Machine-learning estimates, not calculations

Pm-3m Ba3SnO(110) on R-3c LaCuO3(10-14); ML-r²SCAN+rVV10; work of separation: 1.82 J/m²
Ti2GaN(0001)/ZnGa2Se4(100) interface; ML-r²SCAN+rVV10 (remark: this method failed a lab check: work of separation); work of separation: 2.29 J/m²
Ta5B6(111)/hexagonal Co(0001) interface; ML-r²SCAN+rVV10; work of separation: 3.99 J/m²
Al(111)/Ca-ended CaSnO3(010); ML-r²SCAN+rVV10 (remark: this method failed a lab check: a work of adhesion's change between two substrates); work of separation: 1.3 J/m²
Co2FeGa(100)/Pt2Si3(0001) interface; ML-r²SCAN+rVV10; work of separation: 3.52 J/m²
Ca(111)/ZnTiO3(10−14); ML-r²SCAN+rVV10 (remark: this method failed a lab check: a work of adhesion's change between two substrates); work of separation: 1.87 J/m²
Ir4Si5(10-1)/ZrRu(100) interface; ML-r²SCAN+rVV10; work of separation: 4.05 J/m²
ScSe(100)/Mo3Ge(100) interface; ML-r²SCAN+rVV10; work of separation: 2.05 J/m²
BaAg5(11-21)/Ir2Si(010) interface; ML-r²SCAN+rVV10; work of separation: 2.44 J/m²
TiC(100)/cubic HfO2(111) interface; ML-r²SCAN+rVV10 (remark: this method failed a lab check: work of separation); work of separation: 1.14 J/m²
TaN(10-10) (P-6m2)/NbRu(111) interface; ML-r²SCAN+rVV10; work of separation: 3.79 J/m²
MoB(001)/Zr2N2S(0001) interface; ML-r²SCAN+rVV10 (remark: this method failed a lab check: work of separation); work of separation: 2.57 J/m²
PtTe2(0001)/PtSn(10-10) interface; ML-r²SCAN+rVV10; work of separation: 0.7 J/m²
TaB(010)/Ge(110) interface; ML-r²SCAN+rVV10 (remark: this method failed a lab check: work of separation); work of separation: 4.09 J/m²
Ta2Ni(110)/FePt(001) interface; ML-r²SCAN+rVV10; work of separation: 5.87 J/m²
In(101)/Re-ended ReB2(0001); ML-r²SCAN+rVV10 (remark: this method has passed no lab check, and failed one on pairs that react); work of separation: 2.86 J/m²